crystal	space group	functional	mean phonon frequency [cm-1]
YHf3As4	P63/mmc	ML-r2SCAN	154